Machine-learning estimates, not calculations

According to ML-r2SCAN+rVV10, Nb(110) on TaN(10−11) (ε-TaN structure) (remark: this method has passed no lab check, and failed one on pairs that react) has a work of separation of 4.09 J/m^2.
According to ML-r2SCAN+rVV10, I-4 ZnAl2Te4(100) on F-43m AlSb(100) has a work of separation of 1.12 J/m^2.
At the ML-r2SCAN+rVV10 level, P63/mmc Ta3AlC2(0001) on Pm-3m YbPd(111) shows a work of separation of 3.62 J/m^2.
According to ML-r2SCAN+rVV10, cubic BaF2(111) with a cubic ZnS(100) overlayer has a work of separation of 0.53 J/m^2.